AuCrSe2 in R-3m, (01-15) face, from the bulk band edges by ML-r2SCAN → ionization potential 5.40 eV
MgZnTe2 in I-42d, (111) face, from the bulk band edges by ML-r2SCAN+rVV10 → ionization potential 5.84 eV
LuCuSe2 in P63/mmc, (10-10) surface, from the bulk band edges by ML-HSE06 → ionization potential 5.65 eV
La2ThSe5 in Pnma, (101) surface, from the bulk band edges by ML-r2SCAN+rVV10 → ionization potential 5.31 eV
NiZnO2 in I-42d, (101) surface, from the bulk band edges by ML-HSE06 → ionization potential 6.30 eV
BaGe(AsO4)2 in C2/m, (001) face, from the bulk band edges by ML-HSE06 → ionization potential 5.35 eV
K2PdBr4 in P4/mmm, (210) face, from the bulk band edges by ML-r2SCAN+rVV10 → ionization potential 5.90 eV
Ca4Pt3TiO12 in R-3, (0001) surface, from the bulk band edges by ML-r2SCAN → ionization potential 3.96 eV
Sr3TeSe2 in Cc, (010) face, from the bulk band edges by ML-r2SCAN+rVV10 → ionization potential 4.80 eV
marcasite-type OsSb2, (110) face, from the bulk band edges by ML-HSE06 → ionization potential 5.16 eV
CdI2 in P-3m1, (0001) face, from the bulk band edges by ML-r2SCAN+rVV10 → ionization potential 6.52 eV
MgCdCa2Te4 in I-42m, (101) face, from the bulk band edges by ML-HSE06 → ionization potential 5.81 eV
SmFe2Sb2(PO4)6 in R-3, (0001) surface, from the bulk band edges by ML-r2SCAN+U (remark: 4f levels left out) → ionization potential 8.16 eV
Be2O3 in Cmc21, (010) face, from the bulk band edges by ML-HSE06 → ionization potential 8.71 eV
CsSi3BP4 in C2/m, (001) face, from the bulk band edges by ML-r2SCAN+rVV10 → ionization potential 2.38 eV
Gd2O3 in R-3c, (10-14) face, from the bulk band edges by ML-r2SCAN → ionization potential 5.50 eV
CaGa2Te4 in I-4, (101) face, from the bulk band edges by ML-HSE06 → ionization potential 5.84 eV
BaSrTi2O6 in P4/mmm, (113) surface, from the bulk band edges by ML-r2SCAN → ionization potential 5.96 eV
Ce2N2S in P-3m1, (0001) surface, from the bulk band edges by ML-r2SCAN → ionization potential 6.31 eV
Li3AlAs2 in Ibam, (121) face, from the bulk band edges by ML-r2SCAN+rVV10 → ionization potential 4.08 eV
BaBiBS4 in P-1, (001) face, from the bulk band edges by ML-HSE06 → ionization potential 5.77 eV
ZnZrO3 in R3c, (11-20) face, from the bulk band edges by ML-r2SCAN → ionization potential 7.25 eV
Bi2GeSe4 in R-3m, (11-20) surface, from the bulk band edges by ML-HSE06 → ionization potential 5.06 eV
SrScO(AsO4) in C2/c, (100) surface, from the bulk band edges by ML-HSE06 → ionization potential 7.44 eV
Cs2AuBi in Cmcm, (150) face, from the bulk band edges by ML-r2SCAN → ionization potential 2.25 eV
Mg6CoVO8 in P4/mmm, (112) face, from the bulk band edges by ML-r2SCAN+U → ionization potential 3.08 eV
Bi5Nb3O15 in Pnc2, (013) face, from the bulk band edges by ML-HSE06 → ionization potential 6.89 eV
FeRuF6 in P-1, (02-3) face, from the bulk band edges by ML-r2SCAN → ionization potential 6.81 eV
V3F14 in P21/c, (21-2) face, from the bulk band edges by ML-HSE06 → ionization potential 10.46 eV
BiCuTiO4 in P312, (0001) face, from the bulk band edges by ML-HSE06 → ionization potential 4.73 eV
ZnV3O8 in Iba2, (100) surface, from the bulk band edges by ML-r2SCAN+U → ionization potential 6.73 eV
Y7NbV8O32 in I-4, (100) face, from the bulk band edges by ML-HSE06 → ionization potential 5.71 eV